According to ML-r²SCAN+rVV10 and r²SCAN, Rb₂NaIrBr₆ (space group P3̄m1) has an electron polaron binding of 75 meV.
At the ML-DFT-r2SCAN level, CuZnAs₂O₇ (space group P2₁/c) shows an electron polaron binding of 229 meV.
According to ML-r²SCAN+rVV10 and r²SCAN, CsDyTe₂ (space group R3̄m) has an electron polaron binding of 29 meV.
According to ML-r²SCAN+rVV10 and r²SCAN, CdBr₂ (space group P3m1) has an electron polaron binding of 33 meV.
According to ML-DFT-r2SCAN, ordered K₁.₅Na₀.₅PtN₂ (space group P2₁) has an electron polaron binding of 69 meV.
At the ML-DFT-r2SCAN level, Zn₄PdO₆ (space group R3̄c) shows an electron polaron binding of 87 meV.
According to ML-DFT-r2SCAN, Ba₂CaAu₂O₆ (space group P1̄) has an electron polaron binding of 159 meV.
At the ML-DFT-r2SCAN level, Y₂Si₄CN₆ (space group P2₁/c) shows an electron polaron binding of 189 meV.
At the ML-r²SCAN+rVV10 and r²SCAN level, In₂Ge₂AsOF₁₅ (space group C2) shows an electron polaron binding of 229 meV.
At the ML-DFT-r2SCAN level, Be2Si2As3P (space group C2) shows an electron polaron binding of 7 meV.
At the ML-r²SCAN+rVV10 and r²SCAN level, Ag2InGaTe2S2 (space group C2) shows an electron polaron binding of 7 meV.
According to ML-DFT-r2SCAN, Gd3SNSe2 (space group Ibca) has an electron polaron binding of 57 meV.